# Neural-network predictions for real and hypothetical materials (not calculations)

At the ML-DFT (r2SCAN) level, amorphous Si–As–Sb–S (30 at.% Si, 10 at.% As, 9 at.% Sb and 51 at.% S) (remark: a learned potential made the glass) shows a static dielectric constant of 7.1. At the ML-DFT (r2SCAN) level, amorphous Ti69Nb31 oxide (remark: a learned potential made the glass) shows a static dielectric constant of 30. According to ML-DFT (r2SCAN), amorphous Si68Ge15Y10B7 oxide (remark: a learned potential made the glass) has a static dielectric constant of 5.1. According to ML-DFT (r2SCAN), amorphous Al₀.₅₆Hf₀.₂₅Te₀.₁₄La₀.₀₅Ox (remark: a learned potential made the glass) has a static dielectric constant of 13. At the ML-DFT (r2SCAN) level, amorphous silicon zirconium oxynitride (Si₀.₈₆Zr₀.₁₄O₀.₃₃₂N₁.₁₁₂) (remark: a learned potential made the glass) shows a static dielectric constant of 10. At the ML-DFT (r2SCAN) level, amorphous Ga₀.₅₉Bi₀.₃Mg₀.₁₁Ox (remark: a learned potential made the glass) shows a static dielectric constant of 16. According to ML-DFT (r2SCAN), amorphous hafnium germanium oxide (Ge/(Hf+Ge) = 0.22) (remark: a learned potential made the glass) has a static dielectric constant of 16. At the ML-DFT (r2SCAN) level, amorphous La69Si31 oxynitride with 85% N (remark: a learned potential made the glass) shows a static dielectric constant of 25.